Note: every value here is a machine-learned estimate of the named method's result; none was calculated or measured. Some random noise has been added.

This section concerns the P_Si substitutional defect at the interface between Ni3Ge and Si(001) (remark: an idealized interface), whose solute segregation energy (energy with the dopant at its preferred interface site less that with it in the semiconductor) in ML-r2SCAN is -0.6 eV.
For Be on Si(110) with Mg at a site normally held by Si at the interface (remark: an idealized interface), the ML-r2SCAN segregation energy per dopant atom is -2.9 eV.
The ML-r2SCAN prediction for the segregation energy of an extra Mn atom between lattice sites at the plane of contact between Pt3Pb and Si(001) (remark: an idealized interface) is about -1.16 eV.
According to ML-r2SCAN, the dopant segregation energy (positive if the dopant prefers the semiconductor interior to every interface site) for the O interstitial at the buried interface of Ca5Ge3-covered Si(001) (remark: an idealized interface) equals -2.2 eV.
Our ML-r2SCAN estimate of the segregation energy (minimum dopant energy over interface sites minus its energy within the semiconductor) for Sb on the Ge sublattice placed at the Ni3Ge-on-Ge(111) interface (remark: an idealized interface) is about -1.31 eV.
Evaluating the bulk-to-interface transfer energy (dopant energy at the best interface site minus that in the semiconductor) for the Pd interstitial placed at the CoSi-on-SiGe(001) interface (remark: an idealized interface) with ML-r2SCAN gives -1.17 eV.
With exchange and correlation described by ML-r2SCAN, the interfacial segregation energy (energy at the preferred interface site, taking the semiconductor interior as zero) for N at an interstitial site at the junction of SrSi and Si(110) (remark: an idealized interface) is -3.3 eV.
With the ML-r2SCAN functional, the segregation energy (negative when the best interface site is more stable than a site inside the semiconductor) for In on a host lattice site located at the Ge(001)/Ru (hcp) boundary (remark: an idealized interface) works out to -1.34 eV.
We report the ML-r2SCAN bulk-to-interface segregation energy for an interface between Zr2Si and Ge(111) containing the N_i defect (remark: an idealized interface) as -3.87 eV.
The ML-r2SCAN functional places the interfacial segregation energy (energy at the preferred interface site, taking the semiconductor interior as zero) for B occupying one Si site at the SiGe(001) face beneath a layer of Sr5Si3 (remark: an idealized interface) at -0.4 eV.
The segregation energy for an extra Pt atom between lattice sites at the interface of Ge(110) with an overlayer of Re (hcp) (remark: an idealized interface), according to ML-r2SCAN, is about -2.69 eV.
The ML-r2SCAN segregation energy (negative when the best interface site is more stable than a site inside the semiconductor) for interstitial N at the interface that SiGe(001) forms with Hf5Ge3 (remark: an idealized interface) is -3.2 eV.
The ML-r2SCAN data give the segregation energy (energy change on moving the dopant from inside the semiconductor to its most stable interface site) for Si at a site normally held by Ge at the In/Ge(001) interface (remark: an idealized interface) as -0.2 eV.
ML-r2SCAN interface segregation energy for one S atom in an interstitial position at the boundary between Si(001) and a film of amorphous Sn0.6Zn0.4O1.6 (remark: an idealized interface; a learned potential made the glass): -2.0 eV.
Using ML-r2SCAN, we find that the minimum segregation energy (interface minus semiconductor interior, at the most favourable site) for a substitutional Se atom at the NbB/Si(001) interface (remark: an idealized interface) is -1.62 eV.
The segregation energy that ML-r2SCAN assigns to the Au interstitial where NiGe (MnP type) meets SiGe(001) (remark: an idealized interface) is about -1.87 eV.
Note on the Na interstitial in the interfacial region of TiAl3/Si(001) (remark: an idealized interface): minimum segregation energy (interface minus semiconductor interior, at the most favourable site) with ML-r2SCAN is -0.3 eV.
